| compound | symmetry | functional | result |
|---|---|---|---|
| Cs4In2BiSb3 (cesium indium bismuth antimonide) | Cmcm | ML-r2SCAN + spin-orbit coupling | magnitude of the conduction-band spin splitting 0.0 meV |
| Y2ZnGe2 (yttrium zinc germanide) | C2/m | ML-r²SCAN | v_l 5.06 km/s |
| Mg3Zn16Co9Pd8 intermetallic | P1 | ML-r²SCAN | C12 107 GPa |
| YAuTe2 (yttrium gold telluride) | P3m1 | ML-r²SCAN | ionic dielectric constant 8.0 |
| HfSn2Te3S3 | Pmm2 | ML-r2SCAN+rVV10 | C12 24 GPa |
| BaEr2PtO5 (barium erbium platinum oxide) | Pnma | ML-r2SCAN shifted to the HSE06 gap | Δn(λ → ∞) 0.060 |
| MgW4Th5 intermetallic | P4/mmm | ML-r²SCAN | L* value 81.4 |
| ordered Mg0.5Hg0.5S | P3m1 | ML-r2SCAN+rVV10 | density ρ 4.96 g/cm³ |
| Na2S5 (sodium sulfide) | Pnma | ML-r²SCAN | ionic dielectric constant 2.43 |
| Ba3Mg9Zr6TiO26 | Imm2 | ML-r2SCAN + spin-orbit coupling | magnitude of the conduction-band spin splitting 0.4 meV |
| Ca2ZnSi6Sn3O18 | P2 | ML-r2SCAN shifted to the HSE06 gap | Δn(λ → ∞) 0.050 |
| Co2AlC (cobalt aluminum carbide) | R-3m | ML-r²SCAN | logarithmic derivative of the magnetic moment with respect to volume 1.87 |
| La5Y2Sc | Pbam | ML-r²SCAN | energy of formation including the spin-orbit interaction 0.04 eV/atom |
| MgGa2Te4 | I-42m | ML-r2SCAN+rVV10 | C44 21.0 GPa |
| Mo2Ir2NiB5 (molybdenum iridium nickel boride) | Imm2 | ML-r²SCAN | ε_2^inter(0.5 eV) 66 |
| Sc2MnSi2 (scandium manganese silicide) | I4/mmm | ML-r²SCAN | reflectance at 650 nm 49.5 % |